Estimated by a model fitted to DFT

Task: estimate the ML-predicted hybrid DFT (HSE06) result for interstitial oxygen next to a sodium interstitial defect (O(i)–Na(i)) in polar orthorhombic HfO2 in Pca21, orthorhombic.
Answer: pair binding energy for Fermi level in the middle of the gap (energy released on pairing) 0.75 eV

Task: estimate the ML-hybrid DFT (HSE06) result for P on C's site next to Se on C's site in 4H-SiC in P63mc (remark: shallow levels aren't counted).
Answer: (+1/0) level relative to the valence band maximum 3.11 eV

Task: estimate the surrogate hybrid DFT (HSE06) result for a vacancy on the aluminum sublattice next to substitutional beryllium on the aluminum site (V(Al)–Be(Al)) in theta-Al2O3 in C2/m, monoclinic.
Answer: pair binding energy for Fermi level in the middle of the gap (energy released on pairing) -1.34 eV